Predictions of a model fitted to DFT for real and hypothetical materials (not calculations)

compound & space group & functional & predicted energy gap [eV] \\
\hline
YInSe$_{2}$ & Ima2 & ML-HSE06 & 0.62 \\
Tl$_{4}$Sb$_{2}$Se$_{5}$ & P2$_{1}$/c & ML-HSE06+D3 & 1.21 \\
Sc3O5 & P21/c & ML-HSE06 & 4.85 \\
Cs$_{3}$SrCu$_{2}$(SCN)$_{7}$ & I$\bar{4}$2m & ML-HSE06 & 4.34 \\
Rb$_{3}$ZrGaSiRuO$_{9}$ & P$\bar{3}$1c & ML-HSE06 & 2.13 \\
PdCdI & P42/mmc & ML-HSE06 & 0.00 \\
ordered FeAs$_{0.25}$P$_{0.75}$ & Pm & ML-HSE06 & 0.00 \\
FeRhO3 & R-3 & ML-HSE06 & 2.51 \\